## amorphous 25.3Al$_2$O$_3$·35.1SiO$_2$·35.1GeO$_2$·4.5B$_2$O$_3$
ML-r²SCAN+rVV10 results
remark: a learned potential made the glass
Young modulus: 75 GPa

## CaAu$_5$Si$_2$ (calcium gold silicide) in Imm2
ML-r²SCAN results
plasma energy ħω_p: 4.6 eV

## intermetallic SrMg$_2$CuAl in I-4m2
ML-r²SCAN results
plasma energy ħω_p: 5.5 eV

## amorphous 54.1Ta$_2$O$_5$·29.4Y$_2$O$_3$·16.5SiO$_2$
ML-r²SCAN results
remark: a learned potential made the glass
static k value: 17

## SrO in Fm-3m, (100) surface
ML-RPBE results
RPBE-calculated adsorption energy E$_{ads}$ for HCOO: -0.1 eV

## LiSrScF6 in P-31c
ML-r²SCAN results
hole mass: 17 m_e

## SrSe (strontium selenide) in P2$_1$/c, (011)-oriented surface, from the bulk band edges
ML-HSE results
valence band maximum below the vacuum level: 4.9 eV

## Ir$_2$Os$_4$Ru$_3$Se$_{18}$ (iridium osmium ruthenium selenide) in Amm2
ML-r²SCAN, from the Fermi surface results
average unscreened plasma frequency: 1.5 eV

## TiBS$_3$ in C222
ML-r²SCAN and r²SCAN+rVV10 results
high-frequency relative permittivity: 9

## amorphous Mo72Al28 oxynitride with 51% N
ML-r²SCAN+rVV10 results
remark: a learned potential made the glass
per-atom formation energy: -1.7 eV/atom

## SrCo$_2$GeMo$_4$N$_3$ in Cmcm
ML-r²SCAN results
bulk modulus B$_0$: 188 GPa

## Na$_{12}$Ta$_2$Nb$_6$Sb$_3$AsO$_{36}$ in C2
ML-DD-r²SCANH with spin-orbit coupling results
estimated E$_g$: 5.4 eV